Y4Co5Si4Pd5 (C222_1, No. 20) by ML-r2SCAN -> ε2 at 1 eV excluding the intraband (Drude) term 34.6
Pb2CuCr2KO6 (P2_12_12_1, No. 19), at 300 K by ML-r2SCAN+U -> thermal-conductivity-weighted median phonon group velocity 1.98 km/s
Mn4Sn intermetallic (C2/m, No. 12) by ML-r2SCAN -> abs(P(EF)) 0.6 %
Fr3Sr2PaTe6 (C2/m) by ML-r2SCAN+rVV10 -> estimated minimum direct band gap 1.56 eV
Y3Si5 (yttrium silicide) (Pnma, No. 62) by ML-r2SCAN -> ωp,max 2.98 eV
V6CrTc intermetallic (C2/m, No. 12) by ML-r2SCAN -> largest local spin moment inside an integration sphere 1.32 μB
tetragonal AlInP2(112) [zincblende (110)]/cubic CdSe(110), lattice match 2 by ML-r2SCAN+rVV10 with HSE06 band edges -> conduction-band offset (AlInP2 minus CdSe) 1.21 eV
MgSb2Se4 (Pnma, No. 62) by ML-r2SCAN -> m*_DOS (electrons) 0.69 m_e